Values estimated by a neural network for real and hypothetical materials:

ML-DFT (r2SCAN) gives the (111) surface of Pd2MnSi (space group Fm-3m) a workfunction of 4.1 eV.
ML-r2SCAN+rVV10 predicts that ThS3 (2L) (remark: this method failed a lab check) has a work of adhesion (W_ad) of 0.28 J/m2.
ML-r2SCAN+U predicts that the (01-12) surface of Fe3AsO6 (space group R3) has a surface energy γ of 0.6 J/m2.
ML-r2SCAN+rVV10 with HSE06 band edges gives monolayer GeS on Os(10-10) (remark: this method failed a lab check) a Schottky barrier to the conduction band of 0.8 eV.
ML-DFT (r2SCAN) predicts that La3Sn3Rh2 (space group No. 12) has an enthalpy of formation of -0.9 eV per atom.
ML-HSE06 + spin-orbit coupling predicts that the junction between In0.25Al0.6875Ga0.0625N and Ga0.25Al0.75N grown on GaN(0001) (remark: this method failed a lab check) has an E_c(Al0.75Ga0.25N) - E_c(In0.25Al0.6875Ga0.0625N) of 0.9 eV.
ML-DFT (r2SCAN) gives Mg3Ir deposited on hafnium oxide (remark: a learned potential made the glass; this method failed a lab check) an effective metal work function of 3.3 eV.
ML-DFT (r2SCAN) predicts that Y3InN3 (space group P4/mmm) has a plasma frequency of 3.7 eV.
ML-r2SCAN with HSE06 band edges predicts that the Tm vacancy (V_{Tm}) in CsTmO2 (space group No. 166) (Δμ at the growth limit of lowest defect ΔH_f) (remark: further charges may be stable) has an energy of defect formation with the Fermi level at the gap centre of 1.8 eV.
ML-hybrid DFT (HSE06) predicts that KNpS2 (space group No. 12) has a predicted band gap E_g of 1.4 eV.
ML-DFT (r2SCAN) predicts that Mg6InGaSi4As10 (space group No. 99) has an optical dielectric constant of 10.
ML-DFT (r2SCAN) gives Hf2PON (space group No. 156) (remark: without LO-TO splitting) a highest-frequency Γ mode without LO–TO splitting of 628 cm-1.